{"formula": "germanium selenide (100) covered by gold (100)", "xc": "ML-r²SCAN+rVV10", "remark": "this method failed a lab check", "work of separation [J m⁻²]": 1.0}
{"formula": "zinc telluride (110) covered by SrTiN2 (001), coincidence cell 2", "xc": "ML-r²SCAN+rVV10", "remark": "this method failed a lab check", "work of separation [J m⁻²]": 0.4}
{"formula": "cadmium diphosphide (110) covered by sodium tetrafluoroaluminate (010)", "xc": "ML-r²SCAN+rVV10", "remark": "this method failed a lab check", "work of separation [J m⁻²]": 0.3}
{"formula": "hexagonal cobalt (0001) covered by Pt2Te3 (0001)", "xc": "ML-r²SCAN+rVV10", "remark": "this method failed a lab check", "work of separation [J m⁻²]": 1.6}
{"formula": "magnesium bromide (0001) covered by trigonal germanium dioxide (10-10)", "xc": "ML-r²SCAN+rVV10", "remark": "this method failed a lab check", "work of separation [J m⁻²]": 0.2}
{"formula": "disilicon dinitride oxide (100) covered by silver subfluoride (10-10)", "xc": "ML-r²SCAN+rVV10", "remark": "this method failed a lab check", "work of separation [J m⁻²]": 2.3}
{"formula": "P63/mcm Hf5Si3(0001) on Fm-3m CaF2(111)", "xc": "ML-r²SCAN+rVV10", "remark": "this method failed a lab check", "work of separation [J m⁻²]": 0.9}
{"formula": "lithium selenide (111) covered by CuAl (11-2)", "xc": "ML-r²SCAN+rVV10", "remark": "this method failed a lab check", "work of separation [J m⁻²]": 0.7}
{"formula": "Ta3Al2C (110) covered by platinum (111)", "xc": "ML-r²SCAN+rVV10", "remark": "this method failed a lab check", "work of separation [J m⁻²]": 5.4}
{"formula": "P42/mnm IrO2(110) on Cmcm MgTi2O5(110)", "xc": "ML-r²SCAN+rVV10", "remark": "this method failed a lab check", "work of separation [J m⁻²]": 1.6}
{"formula": "magnesium diboride (10-10) covered by sodium (111)", "xc": "ML-r²SCAN+rVV10", "remark": "this method failed a lab check", "work of separation [J m⁻²]": 1.6}
{"formula": "Pmmn Ag3Sn(100) on P63/mmc Ru(10-11)", "xc": "ML-r²SCAN+rVV10", "remark": "this method failed a lab check", "work of separation [J m⁻²]": 3.3}
{"formula": "strontium bismuth tantalate (100) covered by Ba2NF (10-14)", "xc": "ML-r²SCAN+rVV10", "remark": "this method failed a lab check", "work of separation [J m⁻²]": 1.6}
{"formula": "zinc selenide (100) covered by sodium fluoride (100)", "xc": "ML-r²SCAN+rVV10", "remark": "this method failed a lab check", "work of separation [J m⁻²]": 0.4}
{"formula": "Ta2AlC (0001) covered by tungsten disilicide (101)", "xc": "ML-r²SCAN+rVV10", "remark": "this method failed a lab check", "work of separation [J m⁻²]": 4.7}
{"formula": "P-3m1 PtSe2(0001) on I-42m Cu2ZnSiTe4(001)", "xc": "ML-r²SCAN+rVV10", "remark": "this method failed a lab check", "work of separation [J m⁻²]": 0.4}
{"formula": "hexagonal copper(I) iodide (10-10) covered by AlInN2 (100) [wurtzite (11-20)]", "xc": "ML-r²SCAN+rVV10", "remark": "this method failed a lab check", "work of separation [J m⁻²]": 0.9}
{"formula": "P63/mmc Mg(0001) on C2/m Y2Si2O7(110)", "xc": "ML-r²SCAN+rVV10", "remark": "this method failed a lab check", "work of separation [J m⁻²]": 0.6}
{"formula": "rhombohedral gallium oxide (0001) covered by cesium bromide (110)", "xc": "ML-r²SCAN+rVV10", "remark": "this method failed a lab check", "work of separation [J m⁻²]": 0.6}
{"formula": "CuPN2 (110) covered by lanthanum lutetium oxide (100)", "xc": "ML-r²SCAN+rVV10", "remark": "this method failed a lab check", "work of separation [J m⁻²]": 2.0}
{"formula": "Fm-3m Cu(100) on P4/nmm SmSF(001)", "xc": "ML-r²SCAN+rVV10", "remark": "this method failed a lab check", "work of separation [J m⁻²]": 1.3}
{"formula": "lanthanum stannate (100) covered by silver indium selenide (110)", "xc": "ML-r²SCAN+rVV10", "remark": "this method failed a lab check", "work of separation [J m⁻²]": 1.2}
{"formula": "germanium (110) covered by silver metasilicate (001)", "xc": "ML-r²SCAN+rVV10", "remark": "this method failed a lab check", "work of separation [J m⁻²]": 1.8}
{"formula": "gallium(III) sulfide (010) covered by tantalum phosphide (001)", "xc": "ML-r²SCAN+rVV10", "remark": "this method failed a lab check", "work of separation [J m⁻²]": 2.7}
{"formula": "beryllium telluride (110) covered by barium peroxide (110)", "xc": "ML-r²SCAN+rVV10", "remark": "this method failed a lab check", "work of separation [J m⁻²]": 0.4}
{"formula": "nickel antimonide (10-10) covered by barium molybdate (001)", "xc": "ML-r²SCAN+rVV10", "remark": "this method failed a lab check", "work of separation [J m⁻²]": 0.4}
{"formula": "platinum manganese (110) covered by gallium(II) sulfide (0001)", "xc": "ML-r²SCAN+rVV10", "remark": "this method failed a lab check", "work of separation [J m⁻²]": 0.8}
{"formula": "tungsten diselenide (0001) covered by potassium chloride (110)", "xc": "ML-r²SCAN+rVV10", "remark": "this method failed a lab check", "work of separation [J m⁻²]": 0.2}
{"formula": "Ba2PdF6 (100) covered by rubidium selenide (110)", "xc": "ML-r²SCAN+rVV10", "remark": "this method failed a lab check", "work of separation [J m⁻²]": 0.8}
{"formula": "cubic hafnium oxide (111) covered by Ba3As14 (010)", "xc": "ML-r²SCAN+rVV10", "remark": "this method failed a lab check", "work of separation [J m⁻²]": 0.4}
{"formula": "β-W (110) covered by Cu3Al (100), coincidence cell 3", "xc": "ML-r²SCAN+rVV10", "remark": "this method failed a lab check", "work of separation [J m⁻²]": 4.2}
{"formula": "barium orthostannate (001) covered by cesium (110), coincidence cell 2", "xc": "ML-r²SCAN+rVV10", "remark": "this method failed a lab check", "work of separation [J m⁻²]": 0.2}